Compound & Space group & Theory & Result \\
\hline
YGa3S6 & R-3 & ML-rev-vdW-DF2 & heat of formation -1.0 eV/atom \\
Er$_2$PtNi$_2$ & R$\bar{3}$, rhombohedral & ML-r2SCAN meta-GGA & incompressibility 118 GPa \\